* Ir₃Pt/amorphous HfSiO₄: ML-r²SCAN (remark: a learned potential made the glass; this method failed a lab check) effective work function 5.26 eV
* diamond(100) covered by RuSb: ML-r²SCAN interface energy 4.22 J/m²
* melt-quenched amorphous SiAlScOxNy (Si:Al:Sc = 84:10:6, O:N = 60:40): an ML model of a learned potential density 2.72 g/cm³
* BiPd₂Ca in Pmmn: ML-HSE06 predicted band gap 0.00 eV
* Mg0.0625Zn0.9375O/Al0.0625Ga0.9375N on GaN(0001): ML-HSE06 with spin–orbit coupling (remark: this method failed a lab check) hole barrier from the first layer into the second 0.10 eV
* La4Bi3N2 in C2/m: ML-r²SCAN mean linear thermal expansion at 300 K 12.4 ppm/K
* amorphous Tm₀.₇Ga₀.₃O₁.₅ on GaN: ML-r2SCAN with hybrid band edges (remark: a learned potential made the glass; this method failed a lab check; 4f levels left out) electron barrier 1.16 eV
* largely disordered NbTl on amorphous Al2O3 with 4.5 O/nm² between them: ML-r²SCAN (remark: a learned potential made the glass) unrelaxed work of separation 2.15 J/m²
* TiCu₄Te₄ in R3m: ML-HSE06 predicted band gap 1.39 eV
* 56WO3·26SiO2·18MgO glass: ML-r²SCAN (remark: a learned potential made the glass) static dielectric constant 7.8
* InAs₁₋ₓPₓ (x = 0.375)/MgSe interface on InP(001): ML-HSE06 with spin–orbit coupling (remark: this method failed a lab check) hole barrier from the first layer into the second 1.75 eV
* K2Dy5Tl3S10 in P-1: ML-r2SCAN and r2SCAN+rVV10 static dielectric constant 19.1
* Na₂Sb₃Te₆(001) surface in C2/m: ML-r2SCAN+rVV10 work function 3.11 eV
* MgCaGe₂S₆(010) surface in C2/c, from the bulk band edges: ML-HSE06 ionization energy 6.78 eV
* β-(InₓGa₁₋ₓ)₂O₃ (x = 0.125)/β-AlInₓGa₁₋ₓO₃ (x = 0.25) interface on β-Al₀.₂₅In₀.₂₅Ga₁.₅O₃(2̄01): an ML model of a dielectric-dependent hybrid with spin–orbit coupling (remark: this method failed a lab check) hole barrier from the first layer into the second 0.18 eV
* Zn₃Cu₉Rh₂ in C222, Cu/Zn site exchange, charge: 0: ML-r²SCAN energy to exchange two nearby atoms -0.08 eV
* In₀.₁₂₅Ga₀.₈₇₅As₀.₈₁₂₅P₀.₁₈₇₅/AlAs interface on GaP(001): ML-HSE06 with spin–orbit coupling (remark: this method failed a lab check) hole barrier from the first layer into the second 0.57 eV
* face-centered cubic zinc, Ni at infinite dilution: ML-r²SCAN heat of solution from its element -0.30 eV
* Bi3(SeO6)(BO3) in P63: ML-r²SCAN electron effective mass 0.88 electron masses
* C2/c GdNbO4(010) on F-43m BN(110): ML-r2SCAN+rVV10 with HSE06 band edges (remark: 4f levels left out) valence offset (film less substrate) -1.81 eV
* GaIn₂CuCs₂Te₆(110) surface in I4̄2d: ML-r²SCAN ionization energy 4.35 eV
* CaAl2Si2 in P-3m1: ML-PBEsol phonon-limited resistivity at 300 K 52 μΩ cm
* Tl(0001)/1L MoTe₂ junction: ML-r2SCAN+rVV10 with HSE06 band edges (remark: this method failed a lab check) electron barrier 0.35 eV
* AlInP₂(100) [zincblende (110)] on FeAl₃Si₂(100): ML-r2SCAN+rVV10 (remark: this method failed a lab check) work of separation 1.73 J/m²